- HoPO4 (holmium(III) phosphate) (I41/amd, #141): ML-HSE06 hybrid DFT electronic permittivity 3.01
- BaAg2Se2 (I41/amd, #141): ML-r2SCAN and r2SCAN+rVV10 electronic permittivity 5.89
- AgCd3InS5 (P1): ML-r2SCAN+rVV10 and HSE06 electronic permittivity 5.46
- Na2YPuS4 (P2/m, #10): ML-HSE06 hybrid DFT electronic permittivity 4.83
- NaSrHfAsO6 (F-43m, #216): ML-r2SCAN meta-GGA electronic permittivity by r2SCAN 3.92
- Al3AgSe3S2 (P1, #1): ML-HSE06 hybrid DFT electronic permittivity 5.06
- CsAsSe3 (P21, #4): ML-r2SCAN meta-GGA electronic permittivity by r2SCAN 5.66
- Sm2OTeF2 (P63/m, #176): ML-r2SCAN meta-GGA electronic permittivity 5.17